Machine-learning estimates, not calculations

- CoAl(110) grown on MnO2(110): ML-r2SCAN+rVV10 (remark: this method failed a lab check: work of separation) work of separation 2.4 J/m²
- P63/mmc Tb(10-10) on P-3m1 Ni2In3(10-10): ML-r2SCAN+rVV10 work of separation 3 J/m²
- LaCuO3(01-12) grown on BaSb2O6(10-12): ML-r2SCAN+rVV10 (remark: this method failed a lab check: work of separation) work of separation 1.5 J/m²
- YB-terminated YB2(11−21) (aluminium diboride structure)/CoAl(110) interface: ML-r2SCAN+rVV10 (remark: this method has passed no lab check, and failed one on pairs that react) work of separation 3.4 J/m²